Machine-learning estimates, not calculations

{"compound": "4H-SiC", "system": "Mn on C's site next to a vacancy of C", "method": "estimated HSE06", "remark": "shallow levels aren't counted", "-1/-2 charge-state transition energy above the VBM [eV]": 2.86}
{"compound": "ZrO2", "system": "W in interstitial configuration, q = +4, monoclinic", "method": "estimated r2SCAN", "diffusion barrier [eV]": 2.41}
{"compound": "AlN", "space_group": "P63mc", "system": "mobile interstitial Co carrying total charge +3, wurtzite", "method": "estimated HSE06", "migration barrier [eV]": 2.91}
{"compound": "monoclinic HfO2", "space_group": "P21/c", "system": "Ni on Hf's site next to a vacancy of Hf", "method": "ML-predicted HSE06", "binding energy of the 0 complex [eV]": 0.94}
{"compound": "Hf0.5Zr0.5O2 in hafnia's polar orthorhombic form, with Hf and Zr in alternate (001) planes", "system": "Mn on the Zr sublattice paired with Zn substituting for Hf at nearest-neighbour distance", "method": "ML-estimated HSE06", "binding energy (positive if they attract) (Mn_Zr(+1) + Zn_Hf(-1) → Mn_Zr–Zn_Hf(0)) [eV]": 0.74}
{"compound": "low quartz (SiO2)", "system": "Fe atom occupying a Si site next to interstitial C", "method": "estimated HSE06", "binding energy for all-neutral constituents [eV]": 3.41}
{"compound": "diamond cubic Si", "space_group": "Fd-3m", "system": "F on Si's site next to a vacancy of Si", "method": "ML-HSE06", "binding energy for all-neutral constituents [eV]": 3.34}
{"compound": "anatase (TiO2)", "system": "one Ga atom in place of a host Ti atom with N on the O sublattice as its nearest neighbour", "method": "ML-predicted HSE06", "charge-neutral pair binding energy [eV]": 1.69}
{"compound": "α-quartz GeO2", "space_group": "P3121", "system": "Al on Ge's site next to S on O's site", "method": "estimated HSE06", "neutral-state association energy [eV]": 1.42}
{"compound": "β-Ga2O3", "system": "interstitial N beside Na in place of one Ga atom", "method": "ML-predicted HSE06", "binding energy of the complex formed via Na_Ga(0) + N_i(+2) → Na_Ga–N_i(+2) [eV]": 1.41}
{"compound": "beta-silicon nitride", "system": "pair made of a C dopant on a Si site and a vanadium interstitial", "method": "ML-predicted hybrid DFT (HSE06)", "Eb (> 0 is attractive) for C_Si^× + vanadium_i^× → (C_Si-vanadium_i)^× [eV]": 2.88}